Surrogate-model predictions

theta-Al₂O₃ (space group C2/m), Na(Al)–Ga(Al) complex
functional: estimated HSE06
E_bind for Ga(Al)⁰ + Na(Al)⁻ ⇌ (Ga(Al)-Na(Al))⁻ (energy released on pairing): 0.02 eV